Estimated by a model fitted to DFT

With estimated DFT-HSE06, we obtain for the Be(i)–N(O) center in bixbyite diindium trioxide (Ia-3, cubic) an association energy for (N(O)–Be(i))^{4+} from N(O)^{2+} + Be(i)^{2+} (isolated defects minus complex) of -1.1 eV.
Calculations on the Mn(Al)–C(N) center in wurtzite aluminium nitride (P63mc, hexagonal) with ML-estimated DFT-HSE06 yield an association energy for (C(N)–Mn(Al))^{-} from C(N)^{-} + Mn(Al)^{0} (isolated defects minus complex) of 0.71 eV.
Calculations on interstitial Cu next to interstitial vanadium (V, which isn't a vacancy) in monoclinic HfO2 (P21/c) with estimated DFT-HSE06 yield an association energy for (Cu(i)–vanadium(i))^{0} from Cu(i)^{+} + vanadium(i)^{-} (isolated defects minus complex) of 0.94 eV.
Calculations on the O(Al)–Ca(Al) center in theta-aluminum(III) oxide with ML-DFT-HSE06 yield an association energy for (Ca(Al)–O(Al))^{3-} from Ca(Al)^{-} + O(Al)^{2-} (isolated defects minus complex) of 0.12 eV.
Calculations on the Si(i)–N(i) center in elemental silicon-I with estimated DFT-HSE06 yield an association energy for (N(i)–Si(i))^{-} from N(i)^{-} + Si(i)^{0} (isolated defects minus complex) of 2.8 eV.
With ML-estimated DFT-HSE06, we obtain for the O(i)–F(O) center in monoclinic zirconium(IV) oxide (P21/c, monoclinic) an association energy for neutral defects (isolated defects minus complex) of 2.69 eV.
Calculations on the Ti(B)–C(B) center in c-boron nitride with estimated DFT-HSE06 yield an association energy for neutral defects (isolated defects minus complex) of 1.47 eV.
With surrogate DFT-HSE06, we obtain for the Cr(i)–Al(C) center in diamond (carbon) an association energy for neutral defects (isolated defects minus complex) of 5.11 eV.